Estimated by a model fitted to DFT

{"compound": "Nb3Si2(110)/Sr2Nb2O7(010)", "method": "ML-estimated r²SCAN+rVV10", "remark": "this method failed a lab check: work of separation", "work of separation [J/m²]": 1.28}
{"compound": "Co2FeAl(111)/FeNi3(100)", "method": "ML-estimated r²SCAN+rVV10", "work of separation [J/m²]": 4.73}
{"compound": "Pmc21 ScAlN2(110) [wurtzite (10-10)] on R3m GeTe(11-20)", "method": "ML-estimated r²SCAN+rVV10", "work of separation [J/m²]": 1.06}
{"compound": "DyH2(111)/Ba3P4(010)", "method": "ML-estimated r²SCAN+rVV10", "remark": "this method failed a lab check: work of separation", "work of separation [J/m²]": 0.92}